Learned estimates of DFT results for known or invented materials.

ML-DFT (r2SCAN) run on Li4Zn(PO4)2 in P21/c (remark: without LO-TO splitting) finished: highest zone-center phonon = 1124 cm-1
ML-HSE06 with spin–orbit coupling run on AlSb/GaAs0.8125P0.1875 on Al0.6875Ga0.3125As(001) (remark: this method failed a lab check) finished: hole barrier from the first layer into the second = 0.72 eV
ML-DFT (r2SCAN) run on magnesium rhenium hydride (Mg2ReH6) in R-3m, No. 166, (01-12) slab finished: surface energy = 0.52 J/m2
ML-DFT (r2SCAN) run on amorphous Sn13.1In12Zr10.2O64.7 (remark: a learned potential made the glass) finished: static dielectric constant = 17.2
ML-r2SCAN+rVV10 run on Ca2AlSbSe2(010) in Pmn2_1, No. 31 finished: ionization potential = 3.45 eV
ML-r2SCAN with HSE06's shift run on amorphous GeTeS (atomic ratio Ge:Te:S = 19:40:41) (remark: a learned potential made the glass; this method failed a lab check) finished: estimated Tauc gap = 0.94 eV
ML-HSE06 on a learned potential's paths run on FePO4 in P3_121, No. 152, Fe vacancy diffusion, ion charge: 2, path: the easiest finished: migration barrier = 1.28 eV
ML-DFT (r2SCAN) run on yttrium cobalt germanide (Y3CoGe2) in Pnma, No. 62, (001) slab finished: work function = 3.29 eV
ML-DFT (r2SCAN) run on HfMo2 on a N-terminated diamond(100) substrate finished: interface energy = 2.07 J/m²
ML-r2SCAN+rVV10 run on Tl(0001) on TaN-ended Ta2N(−12−11) (ε-Fe2N structure) (remark: this method failed a lab check) finished: work of separation = 1.76 J/m²
ML-hybrid DFT (HSE06) run on BaZr7Tc2Ge4O23 in I4/mmm, No. 139 finished: estimated band gap = 2.13 eV
ML-r2SCAN+rVV10 with HSE06 band edges run on Fm-3m RbI(100) on F-43m CdS(110) finished: valence offset (film less substrate) = -0.46 eV